Values estimated by a neural network for real and hypothetical materials

compound; symmetry; case; method; remark; result
Pm-3m ScAl3(100) on F-43m YPtSb(110), fit 3; -; -; ML-r²SCAN+rVV10 with HSE06 band edges; this method failed a lab check; n-type SBH 0.65 eV
ordered CaTe0.75Se0.25(11-20); P3m1; -; ML-r²SCAN+rVV10; -; valence band maximum below the vacuum level 5.27 eV
Gd3NbO7(1 0 0); P-1; from the bulk band edges; ML-HSE06; -; valence band maximum below the vacuum level 5.85 eV
Ba3Sc2O5S; P4/mmm; interstitial barium (Ba_i) diffusion, ion charge: 2, path: the easiest; ML-HSE06 on a learned potential's paths; -; Em 0.19 eV